ML estimates (not simulated directly)

crystal; symmetry; method; best-axis ρλ [×10⁻¹⁶ Ω m²]
Ca2CuSi; Amm2, #38; ML-r2SCAN; 13.1
Y2Sc4Co3Ge18; Cmc2_1, #36; ML-r2SCAN; 21.1
PrMn2Si2; Fddd, #70; ML-r2SCAN; 28.3
Nb4AlCuC2; P-6m2, #187; ML-r2SCAN; 14.5
Np2PBr2; P-3m1, #164; ML-r²SCAN+rVV10; 50.8
AlAu2Bi6; P-31m; ML-r²SCAN+rVV10; 16.6
Zr4AlC2Sb; P-6m2, #187; ML-r2SCAN; 13.2
La16Al13; P-62m, #189; ML-r2SCAN; 40.8
Y6IrTe2; P-1, #2; ML-r2SCAN; 28.4
Ca2IrSi3; R-3m, #166; ML-r2SCAN; 15.0
BaRh2GeAs; I4mm, #107; ML-r2SCAN; 17.7
Al3Cu2Ag; P2_12_12_1, #19; ML-r2SCAN; 17.3
HfCrAu; P-62m, #189; ML-r2SCAN; 13.7
InGaPd2Au8; Cmcm; ML-r2SCAN; 12.1
LaPtAuAl2; P4/nmm, #129; ML-r2SCAN; 10.3
ZrSeZn; P-62m, #189; ML-r2SCAN; 26.5